# Output of a DFT surrogate for possibly hypothetical materials (not calculations)

## PtAuPd₅ (space group P4₂/mmc, #131)
ML-DFT (r2SCAN) results
imaginary permittivity ε″ at 633 nm: 18

## BeSc₇Zr₇B₃₀ (space group Immm, #71)
ML-DFT (r2SCAN) results
imaginary permittivity ε″ at 633 nm: 15